These calculated values have been blurred a little, so none is exact.

Method: approximate dielectric-dependent hybrid+SOC; property: valence band step from LaGa₀.₅Sc₀.₅O₃ to Sr₀.₅Ca₀.₅SnO₃; structure: the Sr₀.₅Ca₀.₅SnO₃–LaGa₀.₅Sc₀.₅O₃ heterointerface, strained to SrZr₀.₅Ti₀.₅O₃ (001); value: -0.63 eV.
Evaluating the valence band step from In₀.₅₆₂₅Ga₀.₄₃₇₅P to Al₀.₈₇₅Ga₀.₁₂₅P for the Al₀.₈₇₅Ga₀.₁₂₅P–In₀.₅₆₂₅Ga₀.₄₃₇₅P heterointerface, strained to GaAs (001) with approximate HSE06+SOC gives -0.41 eV.
The approximate HSE06+SOC data give the valence band step from Zn₀.₅₆₂₅Mg₀.₄₃₇₅Se to CdS for CdS/Zn0.5625Mg0.4375Se on InP(001) as about -0.33 eV.
For the valence band step from AlAs₀.₈₁₂₅Sb₀.₁₈₇₅ to GaAs of the GaAs–AlAs₀.₈₁₂₅Sb₀.₁₈₇₅ heterointerface, strained to GaAs (001), approximate HSE06+SOC yields 0.0 eV.
For the valence band step from K₀.₅Ag₀.₅NbO₃ to PbZr₀.₅Ti₀.₅O₃ of the PbZr₀.₅Ti₀.₅O₃–K₀.₅Ag₀.₅NbO₃ heterointerface, strained to PbSnO₃ (001), approximate dielectric-dependent hybrid+SOC yields about 0.3 eV.
The predicted valence band step from ZnTe to MgSe₀.₅Te₀.₅ for MgSe0.5Te0.5/ZnTe on ZnTe(001), using approximate HSE06+SOC, is -0.79 eV.
For the valence band step from NaNbO₃ to LaGaO₃ of the LaGaO₃–NaNbO₃ heterointerface, strained to LaGaO₃ (001), approximate dielectric-dependent hybrid+SOC yields about -0.20 eV.
Modelling the In₀.₃₇₅Ga₀.₆₂₅P₀.₅Sb₀.₅–Zn₀.₀₆₂₅Mg₀.₉₃₇₅Se heterointerface, strained to InP (110) with approximate HSE06+SOC, one finds that the valence band step from Zn₀.₀₆₂₅Mg₀.₉₃₇₅Se to In₀.₃₇₅Ga₀.₆₂₅P₀.₅Sb₀.₅ is 2.00 eV.
For Al0.3125Ga0.6875As0.9375P0.0625/AlAs on AlAs(001), the valence band step from AlAs to Al₀.₃₁₂₅Ga₀.₆₈₇₅As₀.₉₃₇₅P₀.₀₆₂₅ at the approximate HSE06+SOC level of theory is 0.42 eV.
For the In₀.₅Al₀.₅As₀.₈₁₂₅Sb₀.₁₈₇₅–AlAs₀.₀₆₂₅Sb₀.₉₃₇₅ heterointerface, strained to GaSb (001), we find the approximate HSE06+SOC valence band step from AlAs₀.₀₆₂₅Sb₀.₉₃₇₅ to In₀.₅Al₀.₅As₀.₈₁₂₅Sb₀.₁₈₇₅ to be -0.2 eV.
Based on approximate HSE06+SOC, the valence band step from InAs to Al₀.₅₆₂₅Ga₀.₄₃₇₅Sb for Al0.5625Ga0.4375Sb/InAs on GaSb(001) is estimated at 0.51 eV.
The approximate HSE06+SOC data give the valence band step from Si₀.₂₈₁₂₅Ge₀.₇₁₈₇₅ to Si₀.₀₃₁₂₅Ge₀.₉₆₈₇₅ for the Si₀.₀₃₁₂₅Ge₀.₉₆₈₇₅–Si₀.₂₈₁₂₅Ge₀.₇₁₈₇₅ heterointerface, strained to Ge (110) as about 0.08 eV.
The valence band step from ZnTe to Hg₀.₁₂₅Zn₀.₈₇₅Te for the Hg₀.₁₂₅Zn₀.₈₇₅Te–ZnTe heterointerface, strained to ZnTe (001), according to approximate HSE06+SOC, is about 0.09 eV.
Question: For the Hg₀.₆₂₅Zn₀.₃₇₅S–Hg₀.₂₅Zn₀.₅Mg₀.₂₅S heterointerface, strained to ZnSe (001), what is the valence band step from Hg₀.₂₅Zn₀.₅Mg₀.₂₅S to Hg₀.₆₂₅Zn₀.₃₇₅S in approximate HSE06+SOC? Answer: 0.4 eV.
Entry for In0.75Ga0.25P/In0.6875Al0.3125As0.5P0.5 on InP(001): approximate HSE06+SOC valence band step from In₀.₆₈₇₅Al₀.₃₁₂₅As₀.₅P₀.₅ to In₀.₇₅Ga₀.₂₅P = about 0.1 eV.
For the Si₀.₂₈₁₂₅Ge₀.₇₁₈₇₅–Si₀.₉₀₆₂₅Sn₀.₀₉₃₇₅ heterointerface, strained to Si₀.₅Ge₀.₅ (001), the approximate HSE06+SOC valence band step from Si₀.₉₀₆₂₅Sn₀.₀₉₃₇₅ to Si₀.₂₈₁₂₅Ge₀.₇₁₈₇₅ is about 0.32 eV.
